YNi₂Pt₂C (space group I4/mmm, no. 139) (ML-estimated elastic stiffness c_13: 114 GPa)

The ML-estimated band gap of Cu₂ZnSnS₀.₄₇Se₃.₅₃, for what it's worth, is 1.03 electron-volts.

It is well established that the ML-estimated high-frequency relative permittivity of Sc₂TiFeO₆ is 4.72.

Quick answer: Li₃Fe₂Se₄ has a room-temperature ML-estimated lattice thermal conductivity of 4.8 W/(m K).

Sample: CdNd2S4. Known ML-estimated band gap: 2.14 eV.

In contrast, NdCrSe3 has an ML-estimated high-frequency dielectric constant of 10.6.

CaFe₁₂O₁₉ sample notes — ML-estimated thermal expansion coefficient should be 9.2 10⁻⁶/K.

What's the ML-estimated room-temperature thermal conductivity of Cs₃Bi₂I₆Br₃? It's 0.266 W/(m K).

Recall: the ML-estimated melting point T_m of NbAl2 (P63/mmc) is 1985 K.

The ML-estimated characteristic Debye temperature characteristic of Li₂Te₂Sb₂O is 192 K.

IIRC the ML-estimated bandgap of K₅Ni₄Si₅F₄O₁₇P is around 4.18 electron volts.

-- ML-estimated melting temperature of Ba(ReO4)2 is 894 kelvin